Surrogate-model predictions.

Ca14ZnNiO16 (Pmmm) / ML-r2SCAN+U and HSE06 / electronic contribution to the dielectric constant 3.49
Sn2GeP4 (I-43d) / ML-HSE06 hybrid DFT / electronic contribution to the dielectric constant 12.1
Ba2Na2NiO2Se2 (I4/mmm) / ML-r2SCAN and PBEsol+U / electronic contribution to the dielectric constant 5.50
Na2ScInSi4O12 (C2) / ML-HSE06 hybrid DFT / electronic contribution to the dielectric constant 2.77
Ba3Sc3Cu3P2S11 (P21) / ML-PBEsol+U / electronic contribution to the dielectric constant 7.12
B18SbO5 (Aem2) / ML-HSE06 hybrid DFT / electronic contribution to the dielectric constant 5.67
Cs4Sc3BiS8 (R3m) / ML-r2SCAN and PBEsol+U / electronic contribution to the dielectric constant 6.35
Cs2CaMnSb2Te2S6 (I212121) / ML-r2SCAN meta-GGA / electronic contribution to the dielectric constant 5.30
MgZn2O3 (Immm) / ML-r2SCAN+U and HSE06 / electronic contribution to the dielectric constant 3.79
Na2LuSiN3 (C2/m) / ML-r2SCAN meta-GGA / high-frequency dielectric constant ε_∞ (r2SCAN) 4.54
K2MgPbO4 (P2/m) / ML-r2SCAN meta-GGA / high-frequency dielectric constant ε_∞ (r2SCAN) 3.80
Fe5O8 (C2/m) / ML-HSE06 hybrid DFT / electronic contribution to the dielectric constant 6.14
Li2SnS3 (C2/c) / ML-r2SCAN meta-GGA / electronic contribution to the dielectric constant 6.22
YBi2O4I (P4/mmm) / ML-HSE06 hybrid DFT / electronic contribution to the dielectric constant 5.71
C12H14CaN2O8 (C2/m) / ML-HSE06 hybrid DFT / electronic contribution to the dielectric constant 2.66
Tl2SnSe5 (I4/mcm) / ML-HSE06 hybrid DFT / electronic contribution to the dielectric constant 9.8
YGaCu2Si4As2P6 (P1) / ML-HSE06 hybrid DFT / electronic contribution to the dielectric constant 11.3
SrGaSbS (R3m) / ML-r2SCAN meta-GGA / high-frequency dielectric constant ε_∞ (r2SCAN) 8.7
C12H12F4O8Ni (P-1) / ML-HSE06 hybrid DFT / electronic contribution to the dielectric constant 2.49
BaTa2O6 (Pnma) / ML-HSE06 hybrid DFT / electronic contribution to the dielectric constant 4.26
Ba3Ca7ZnCo14O25 (C2/c) / ML-r2SCAN meta-GGA / electronic contribution to the dielectric constant 5.01
BaAl2ZnCd2S7 (C2/m) / ML-r2SCAN meta-GGA / high-frequency dielectric constant ε_∞ (r2SCAN) 4.90
Li2HfMgZr6Ta2O21 (P-1) / ML-HSE06, on the structure from r2SCAN / ion-clamped dielectric constant from the HSE06 hybrid functional 4.18
Li4ZrSe4 (I-42m) / ML-HSE06 hybrid DFT / electronic contribution to the dielectric constant 4.18
Ca2InSbO6 (Fm-3m) / ML-r2SCAN meta-GGA / electronic contribution to the dielectric constant 3.79
GaC10N2H8F3 (I222) / ML-r2SCAN+rVV10 and HSE06 / electronic contribution to the dielectric constant 2.76
Hf3PtS8 (P-43m) / ML-HSE06 hybrid DFT / electronic contribution to the dielectric constant 7.92
Ba2NdNbO6 (Fm-3m) / ML-r2SCAN meta-GGA / high-frequency dielectric constant ε_∞ (r2SCAN) 4.45
ordered ZnTe0.5Se0.5 (I-42d) / ML-r2SCAN meta-GGA / high-frequency dielectric constant ε_∞ (r2SCAN) 7.16
LuTlSe2 (C2/m) / ML-r2SCAN meta-GGA / high-frequency dielectric constant ε_∞ (r2SCAN) 7.74
MgAl2SiSb4 (I-4) / ML-r2SCAN and r2SCAN+rVV10 / electronic contribution to the dielectric constant 10.8
AcH3 (Fm-3m) / ML-HSE06 hybrid DFT / electronic contribution to the dielectric constant 6.98